Predictions of a model fitted to DFT for real and hypothetical materials (not simulated directly)

tetragonal CsNbO<sub>3</sub> (cesium niobate) (No. 87) / ML-r²SCAN / predicted min. direct gap: 4.35 eV